Predictions of a model fitted to DFT for materials that may not exist (not calculations):

ML-r²SCAN predicts that Be in Mo at 450 K has a ΔG_seg at grain boundaries of -1.36 eV. ML-r²SCAN gives Pd2HAl (No. 123) a shear modulus G of 65 GPa. ML-r2SCAN+rVV10 with HSE06 band edges gives single-layer GaS on a Cu(110) electrode (remark: this method failed a lab check) a Schottky barrier height for electrons of 0.51 eV. ML-r2SCAN+rVV10 predicts that Hg3K2Si2Se8 (No. 5) has an average electron effective mass of 0.35 m_0. ML-HSE06 gives the (100) face of BiLuO4 (No. 90) (from the bulk band edges) an E_vac − E_VBM of 7.78 eV. ML-r²SCAN gives Ga5Ti3 (No. 47) an electron-phonon resistivity at 300 K of 25.8 μΩ-cm. ML-r²SCAN predicts that Fe2MgO6 (No. 8) has a heat of formation of -1.45 eV atom⁻¹. ML-r²SCAN predicts that Pb6Ti4SeS (No. 38) has a heat of formation of -0.46 eV atom⁻¹. ML-HSE06 gives BaTaNb2O8 (Cmmm) a predicted Eg of 0.00 eV. ML-r²SCAN predicts that SrRh3S (Pm-3m) has an average linear thermal expansion coefficient at room temperature of 12.7 ppm/K. ML-r2SCAN with HSE06 band edges predicts that the Zn_As defect in SnCs2As2 (No. 72) (at the chemical potential limit most favorable to the defect) (remark: further charges may be stable) has a formation energy with the Fermi level at midgap of 1.55 eV. ML-r2SCAN+rVV10 gives amorphous La42K32Zr26 oxide (remark: a learned potential made the glass) a density of 5.12 g/cc. ML-r2SCAN+rVV10, without spin-orbit coupling, averaged at 300 K, over all directions predicts that AmLi2Cl5 (No. 129) has an avg. mh* of 6.1 m_0. ML-r2SCAN with HSE06 band edges predicts that the Pt_Ni defect in NiBr2PtO6 (No. 65) (remark: further charges may be stable) has a (+1/0) level relative to the valence band maximum of 0.90 eV. ML-r²SCAN predicts that Cu8SrAg3 (No. 160) has a bulk modulus of 106 GPa. ML-r²SCAN gives amorphous Si0.54Y0.33Al0.13O1.77 (remark: a learned potential made the glass) an E_form of -3.24 eV atom⁻¹. an ML model of a dielectric-dependent hybrid + SOC gives the KNbO3/NaTaO3 heterojunction, strained to YScO3 (001) (remark: this method failed a lab check) a VBO (first layer relative to the second layer) of 0.25 eV. ML-HSE06 + SOC predicts that the In0.5Al0.0625Ga0.4375As/InGaAs (18.75% In) heterojunction, strained to InAs (001) (remark: this method failed a lab check) has a CBO (second layer relative to the first layer) of -0.02 eV. ML-r2SCAN+rVV10 gives CaP(10-10) (P-62m) on top of BiF3(101) (Pnma) (remark: this method failed a lab check) a work of separation of 1.81 J/m^2. ML-r2SCAN+rVV10 predicts that the (11-1) surface of Ba5YVC3N10 (C2/m) (from the bulk band edges) has an E_vac − E_VBM of 2.74 eV. ML-HSE06 on a learned potential's paths gives migration of the tellurium interstitial in ScBiTe3 (No. 161) (path: the easiest) an activation energy for migration of 0.23 eV. ML-r2SCAN with HSE06's shift gives amorphous Si0.55In0.36W0.09O1.91 (remark: a learned potential made the glass; this method failed a lab check) a predicted optical gap E_opt from Tauc extrapolation of 4.29 eV. ML-r2SCAN+rVV10 gives the (103) face of Bi5GaSr2 (No. 107) a surface formation energy of 0.46 J/m^2. ML-r²SCAN predicts that amorphous Mg0.72Cu0.28 (remark: a learned potential made the glass) has a density of 3.12 g/cc. ML-HSE06 predicts that the (010) surface of Sr3Ga2N4 (Pnna) (from the bulk band edges) has an E_vac − E_VBM of 2.57 eV. ML-r2SCAN+rVV10 predicts that a bilayer of YCI (remark: this method failed a lab check) has a work of separation of 0.238 J/m^2. ML-r²SCAN predicts that amorphous Sc0.73H0.27 (1.953 g/cc) (remark: a learned potential made the glass) has a static dielectric constant of 14.4. ML-r2SCAN+rVV10 gives Zn(0001) (P63/mmc) on top of CuAlS2(101) (I-42d) (remark: this method failed a lab check) a work of separation of 0.63 J/m^2. ML-HSE06 + SOC gives In0.25Al0.75As/Al0.625Ga0.375Sb0.25P0.75 on GaAs0.4375Sb0.5625(001) (remark: this method failed a lab check) a CBO (second layer relative to the first layer) of -0.29 eV. ML-r²SCAN predicts that calcium pentafluoroaluminate (CaAlF5) (No. 71) has a hole mass of 5.8 m_0. ML-r²SCAN gives amorphous W0.84Al0.16 (remark: a learned potential made the glass; the modulus is about 15% above a fully relaxed glass's) a Young's modulus E of 220 GPa. ML-r²SCAN gives In6Pt5Rh (No. 71) a plasma energy ħω_p of 6.52 eV.